Compound & Space group & Case & Theory & E$_{m}$ [eV] \\
\hline
CaLaTaO$_{4}$F$_{2}$ & C2/c & Vac$_\text{F}$ migration, ion charge: -1, path: the easiest & ML-r²SCAN on a learned potential's paths & 0.64 \\
BaAlC & R-3m & Ba$_\text{i}$ diffusion, path: the easiest & ML-r²SCAN on a learned potential's paths & 0.54 \\
KMg$_{4}$P$_{3}$ & P4/mmm & Vac$_\text{Mg}$ migration, ion charge: 3, path: the easiest & ML-HSE06 on a learned potential's paths & 0.64 \\
LaZn2 & P63/mmc & Zn migration by the interstitial mechanism, path: the easiest & ML-r²SCAN on a learned potential's paths & 0.14 \\
ZnTa$_{4}$O$_{9}$ & P4/n & Vac$_\text{Zn}$ migration, ion charge: 2, path: the easiest & ML-HSE06 on a learned potential's paths & 1.49 \\
Sr$_{3}$Al$_{5}$ & Cmcm & Vac$_\text{Al}$ migration, path: the easiest & ML-r²SCAN on a learned potential's paths & 1.00 \\
LaTeO$_{3}$ & P2$_{1}$/c & O$_\text{i}$ diffusion, ion charge: -2, path: the easiest & ML-r²SCAN+U on a learned potential's paths & 0.69 \\
MgP2 & P43212 & Mg migration by the vacancy mechanism, charge: 2, path: the easiest & ML-r²SCAN on a learned potential's paths & 0.73 \\
SrCrO$_{4}$ & I4$_{1}$/a & Sr$_\text{i}$ diffusion, ion charge: 2, path: the easiest & ML-HSE06 on a learned potential's paths & 0.47 \\
Ti3Mg12Zn & Pmmn & Mg migration by the vacancy mechanism, path: the easiest & ML-r²SCAN on a learned potential's paths & 0.36 \\
KC$_{6}$O$_{3}$NH$_{2}$Ag$_{2}$ & P1 & K$_\text{i}$ diffusion, ion charge: 1, path: the easiest & ML-r²SCAN+rVV10 on a learned potential's paths & 0.40 \\
C13H15ClINO2 & P-1 & H migration by the vacancy mechanism, charge: -1, path: the easiest & ML-r²SCAN+rVV10 on a learned potential's paths & 0.65 \\
CdAl$_{4}$As$_{4}$Se & R3m & Vac$_\text{Cd}$ migration, ion charge: 2, path: the easiest & ML-r²SCAN on a learned potential's paths & 0.80 \\
ZnMoN$_{2}$ & Pna2$_{1}$ & Vac$_\text{Zn}$ migration, path: the easiest & ML-r²SCAN on a learned potential's paths & 1.04 \\
TmTa2SnAsO10 & I41/amd & Tm migration by the vacancy mechanism, charge: 3, path: the easiest & ML-r²SCAN on a learned potential's paths & 3.42 \\
Ba$_{8}$Cu$_{7}$Ge$_{14}$Bi$_{2}$As & P2 & Vac$_\text{Ba}$ migration, path: the easiest & ML-r²SCAN on a learned potential's paths & 1.48 \\